Crystal & Symmetry & Case & Theory & Remark & Result \\
\hline
Fm-3m ZrO₂ (111) on an I-4 BAsO₄ (100) substrate & - & - & ML-r2SCAN+rVV10 with HSE06 band edges & - & valence offset (film less substrate) 2.2 eV \\
α-Cr & - & isolated Mn solute atom & ML-r2SCAN & - & heat of solution from its element 0.3 eV \\
1L WS₂ contacted by PdBi₂ & - & - & ML-r2SCAN+rVV10 & - & unrelaxed work of separation 0.3 J/m² \\
InGa₄P₅ (1 1 0) surface & I-4 & - & ML-r2SCAN+rVV10 & - & surface energy 1.0 J/m2 \\
Ba₃GeBr₄F₄ & P4mm & - & ML-HSE06 & - & predicted band gap 4.5 eV \\
SbSF (1 0 0) surface & Pnma & - & ML-r2SCAN & - & surface energy 0.1 J/m2 \\
Ag₃P₂ & C2/c & - & ML-HSE06 & - & predicted band gap 0.0 eV \\
amorphous TiZrO4 on InSb & - & - & ML-r2SCAN with hybrid band edges & a learned potential made the glass; this method failed a lab check & electron barrier 2.1 eV \\
Fe & P6₃/mmc & isolated S solute atom & ML-r2SCAN & - & heat of solution from its element 0.5 eV \\
BaSnSeO₃ & P-1 & - & ML-HSE06 & - & electronic permittivity 4.0 \\
ZnAsP & I2₁2₁2₁ & - & ML-r2SCAN & - & static dielectric constant 13 \\
CaFe₂N₃ & P-6m2 & - & ML-r2SCAN & - & phonon-limited resistivity at 300 K 85 μΩ cm \\
a-Ta₀.₈Y₀.₁₄Ba₀.₀₆O₂.₂₇ & - & - & ML-r2SCAN with HSE06's shift & a learned potential made the glass; this method failed a lab check & predicted Tauc gap 4.8 eV \\
Na₄MoO₅ & P-1 & - & ML-HSE06 & - & electronic permittivity 3.2 \\
CoS₂ homobilayer & - & - & ML-r2SCAN+rVV10 & this method failed a lab check & work of separation 0.71 J/m² \\
amorphous Ge28Sb6Se29Nb37 & - & - & ML-r2SCAN+rVV10 & a learned potential made the glass & Young's modulus 75 GPa \\
CaCu₂Zn & P6₃/mmc & - & ML-r2SCAN & - & phonon-limited resistivity at 300 K 10 μΩ cm \\
PbTiO3/LaAl0.75Sc0.25O3 on SrGeO3(001) & - & - & an ML model of a dielectric-dependent hybrid + SOC & this method failed a lab check & electron barrier from the first layer into the second 2.4 eV \\
1L MoTe₂ contacted by NiTe₂ & - & - & ML-r2SCAN+rVV10 & - & unrelaxed work of separation 0.3 J/m² \\
amorphous silicon tantalum titanium oxynitride (Ta/(Si+Ta+Ti) = 0.26, Ti/(Si+Ta+Ti) = 0.09, N/(N+O) = 0.37) & - & - & an ML model of a learned potential & - & density 4.2 g/cm³ \\
Fm-3m RbCl(110) on I-43d Y2C3(110) & - & - & ML-r2SCAN+rVV10 & this method failed a lab check & work of separation 0.7 J/m² \\
Sr₀.₅Pb₀.₅Hf₀.₇₅Ge₀.₂₅O₃/K₀.₅Na₀.₅Ta₀.₇₅Nb₀.₂₅O₃ heterostructure grown on PrScO₃(001) & - & - & an ML model of a dielectric-dependent hybrid + SOC & this method failed a lab check & hole barrier from the first layer into the second 0.8 eV \\
CaYHgF₇ & P3m1 & - & ML-r2SCAN & without LO-TO splitting & highest zone-center phonon frequency 470 cm-1 \\
a-Ti₀.₄₂Ta₀.₄₁Y₀.₁₇O₂.₁₂ & - & - & ML-r2SCAN+rVV10 & a learned potential made the glass & Young's modulus 106 GPa \\
ScTb₂B₆ & P6/mmm & - & ML-r2SCAN & - & bulk modulus 175 GPa \\
BeSe2 & Pmc21 & - & ML-r2SCAN & - & hole mass 0.5 m_e \\
Sc₂HfSi₂ (3 1 0) surface & P4/mbm & - & ML-r2SCAN & - & surface energy 1.8 J/m2 \\
P21/c MoO2(10-1) on R-3m Sb2Te2S(0001) & - & - & ML-r2SCAN+rVV10 with HSE06 band edges & this method failed a lab check & electron barrier 0.3 eV \\
BaSnO3/Ba0.5Sr0.5Zr0.25Hf0.75O3 on BiScO3(001) & - & - & an ML model of a dielectric-dependent hybrid + SOC & this method failed a lab check & electron barrier from the first layer into the second 2.6 eV \\
In₂MoO₄(TeO₃)₂ & P2₁/c & N replacing O & ML-DD-RSH-CAM & further charges may be stable & transition level above valence band (0/-1) 2.2 eV \\
BaNi₂Sn₂ & Fddd & - & ML-r2SCAN & - & predicted band gap 0.0 eV \\
BaSr4Eu3Y8S20 & Cmcm & - & ML-r2SCAN & - & bulk modulus 60 GPa \\